The following values are all machine-learning estimates of the named functional's results, rather than calculations or measurements. Some random noise has been added.

If ML-estimated HSE06 is used for a dopant-vacancy complex of composition As3TeV in diamond cubic Si (Fd-3m), the resulting vacancy-dopant cluster binding energy (amount by which the neutral cluster lies below all its isolated neutral parts) is about 8.12 eV.
As for F at an interstitial site attached to a vacancy whose nearest neighbours include one Ge in silicon, the sequential binding energy (energy with which the preformed neutral cluster holds one further neutral interstitial) with ML-estimated HSE06 comes out at 2.4 eV.
The ML-estimated r2SCAN result for the energy of segregation (dopant at the optimal interface site minus dopant in the semiconductor) of an interface between CoSi and Si (111) containing interstitial Sc (remark: an idealized interface) is -3.0 eV.
The ML-estimated r2SCAN+rVV10 separation energy per unit area (after relaxation, impurity kept on the side that minimizes the energy) for the Mo (110)-on-LaScO3 (001) interface carrying 10.7 atoms of C per square nanometre (remark: this method failed a lab check: a work of adhesion's change between two substrates) is about 1.3 J/m^2.
Evaluating the pair binding energy (energy cost of separating the pair) for neutral pair from neutral constituents for interstitial Pd next to interstitial Zn in zinc-blende SiGe (F-43m, an ordered alloy) with ML-estimated HSE06 gives 0.85 eV.
For reference, the ML-estimated r2SCAN best-site segregation energy for Sb on Si (111) with the Zr_i defect at the interface (remark: an idealized interface) is about -2.2 eV.
The short answer is that the ML-estimated HSE06 binding energy (positive if they attract) (between neutral defects) for interstitial Ti next to interstitial Zr in h-BN (P63/mmc) is 2.30 eV.
ML-estimated HSE06 binding energy E_b (neutral defects, positive if bound) for the (Mg_Si–Mn_Si) defect complex in zinc-blende SiGe (F-43m, ordered alloy phase): about 0.5 eV.
The ML-estimated r2SCAN data give the interface segregation energy (lowest-energy interface site minus semiconductor bulk site) for the Co_i defect at the boundary between Si (100) and a film of Hf5Ge3 (Mn5Si3 type) (remark: an idealized interface) as -2.3 eV.
The ML-estimated HSE06 result for the E_b (neutral defects, positive if bound) of the Au_i-Li_i complex in C-type Y2O3 is about 3.0 eV.
With the ML-estimated HSE06 functional, the complex binding energy for neutral defects (positive if bound) for the complex formed by a Te monovacancy and a Si substitutional on Te (V_Te–Si_Te) in CdTe works out to 1.8 eV.
Modelling Cr on Ge's site next to interstitial S in zinc-blende SiGe (F-43m, an ordered alloy) with ML-estimated HSE06, one finds that the Eb (> 0 is attractive) for neutral defects is 1.6 eV.
Going by ML-estimated r2SCAN, the interfacial segregation energy (energy at the preferred interface site, taking the semiconductor interior as zero) for the Cr_i defect located at the Si (111)/TiOs (relaxed from COD 1537945) boundary (remark: an idealized interface) should be -1.9 eV.
ML-estimated r2SCAN puts the segregation energy per atom (most stable interface position minus a position inside the semiconductor) for the As_Si substitutional defect at the SiGe (110) face beneath a layer of Yb (remark: an idealized interface) at about -1.2 eV.
For the trapping energy (energy released when the neutral cluster binds one more neutral interstitial) for the Nb_i defect trapped by a dopant-vacancy complex of composition Al3V in diamond-cubic Ge, the ML-estimated HSE06 value is 2.33 eV.
For a single Zr interstitial at the plane of contact between PdCu3 and Si (110) (remark: an idealized interface), the segregation energy (energy change on moving the dopant from inside the semiconductor to its most stable interface site) at the ML-estimated r2SCAN level of theory is -3.0 eV.
The binding energy of the complex (neutral pair from neutral constituents, positive if bound) for La substituting for Ga neighboring Pt substituting for Ga in cubic GaAs, according to ML-estimated HSE06, is 0.5 eV.
